Machine-learning estimates, not calculations

* α-quartz SiO2, Zn-on-Si substitution immediately neighbouring P substituting for O: ML-predicted HSE06 (remark: shallow levels aren't counted) energy of the +1/0 transition above the valence band top 3.25 eV
* bulk 2H-MoS2, F on S's site next to Nb on Mo's site: ML-predicted HSE06 (remark: shallow levels aren't counted) 0/-1 level, VBM-referenced 1.08 eV
* germanium, Fe_i interstitial beside Te substituting for Ge: ML-predicted HSE06 (remark: shallow levels aren't counted) +2/+1 ionization level above the VBM 0.64 eV
* monoclinic ZrO2, Ag on the Zr sublattice directly beside an interstitial O atom: ML-HSE06 (remark: shallow levels aren't counted) ε(0/-1) above the valence band maximum 1.28 eV